Surrogate-model predictions

crystal; functional; remark; work per unit area to separate the interface into two free surfaces [J/m2]
cubic LaMg(100) grown on cubic LuMg(110); ML-predicted r2SCAN+rVV10; -; 1.59
hexagonal Dy(10-10) grown on cubic LiF(100); ML-predicted r2SCAN+rVV10; this method failed a lab check: work of separation; 0.55
trigonal Ba3MgNb2O9(01-11) grown on tetragonal AlGaAs2(001) [zincblende (100)]; ML-predicted r2SCAN+rVV10; -; 1.2
Fm-3m Al(111) on P-4m2 Ga2AsP(100) [zincblende (110)]; ML-predicted r2SCAN+rVV10; this method failed a lab check: work of separation; 1.04